Estimates, from a fitted model

compound | ML-estimated band gap E_g [eV]
Cs0.8Rb0.2 3.31
Cd0.96Mn0.04O 2.45
LaNb₂BiO₈ 3.40
Ba₂MgHg₂Te₄S 1.27
Zn2TeMoWO10 3.66
NbGaMoS₄Se₂ 1.01
GeGaBO₄ 4.02
NaLaSe0.8S2.2 2.32
Co₀.₂Fe₀.₈BO₃ 2.30
GePb₂Se₃ 0.40
Cd₀.₉₄Ge₀.₀₆O 2.76
Cs₉KSrSb₄ 1.17
Mg₂Cd₂Bi₂Te₃S₄ 1.22
NaCeTe₂O₆ 2.90
Sr₀.₉₂Sn₀.₀₈Y₂Se₄ 2.16
CsAg₂Cl₃ 4.12
PbS2 1.08
HfS0.5Se1.5 1.34
Ce₀.₉₇Gd₀.₀₃Cu₀.₄Te₂ 0.67
RbEuSe3 1.04
Yb₂S₂Te 1.64
SnAsF 1.42
PbSe₀.₇O₀.₃ 0.49
Bi2Te1.8O1.2 0.31